Estimates for ideal, clean interfaces

formula  method  remark  work of separation [J/m²]
orthorhombic LaYO₃(100) with a hexagonal WC(101̄0) overlayer  ML-predicted r2SCAN+rVV10  this method failed a lab check: work of separation  1.7
orthorhombic BaTiO₃(010) with a trigonal Si₃N₄(101̄0) overlayer  ML-predicted r2SCAN+rVV10  -  2.2
orthorhombic AgCu₂PS₄(110) with a 4H SiC(101̄0) overlayer  ML-predicted r2SCAN+rVV10  -  1.8
orthorhombic AlInN₂(100) [wurtzite (11-20)] with a cubic TmAu(100) overlayer  ML-predicted r2SCAN+rVV10  this method failed a lab check: work of separation  3.1
Pm-3m SrZrO3(100) on Pna21 BiInO3(110)  ML-predicted r2SCAN+rVV10  -  1.5
Zr(0001) on NiSi(111) (MnP structure)  ML-predicted r2SCAN+rVV10  this method has passed no lab check, and failed one on pairs that react  4.3
orthorhombic Sr₂Ta₂O₇(010) with a body-centered tetragonal In(101) overlayer  ML-predicted r2SCAN+rVV10  this method failed a lab check: work of separation  0.5
Pm-3n Nb3Ge(100) on R-3m MgCN2(11-20)  ML-predicted r2SCAN+rVV10  this method failed a lab check: work of separation  1.5
Cu(001) on NbB(111) (CrB structure)  ML-predicted r2SCAN+rVV10  this method has passed no lab check, and failed one on pairs that react  3.4
β′-NbRu(101) with a CsCl-type HoHg(111) overlayer  ML-predicted r2SCAN+rVV10  -  3.1
monoclinic Li₃TaO₄(001) with a cubic SnF₃(100) overlayer  ML-predicted r2SCAN+rVV10  -  0.6
L12 ThRh₃(100) with an orthorhombic Hf₃AlN(021) overlayer  ML-predicted r2SCAN+rVV10  -  5.9
monoclinic HfSe₃(001) with a cubic LaNi₂(100) overlayer  ML-predicted r2SCAN+rVV10  this method failed a lab check: work of separation  1.7
R-3m PtCoO2(01-12) on P-4m2 InGaAs2(100) [zincblende (110)]  ML-predicted r2SCAN+rVV10  this method failed a lab check: work of separation  1.5
Pm-3n W(100) on Fd-3m Si(110)  ML-predicted r2SCAN+rVV10  this method failed a lab check: work of separation  4.3
tetragonal CdSnAs₂(101) with a fcc Cu(110) overlayer  ML-predicted r2SCAN+rVV10  this method failed a lab check: work of separation  1.6